silicon(100) covered by titanium monoantimonide by ML-r2SCAN with HSE06 band edges (remark: this method failed a lab check) → Schottky barrier to the conduction band 0.30 eV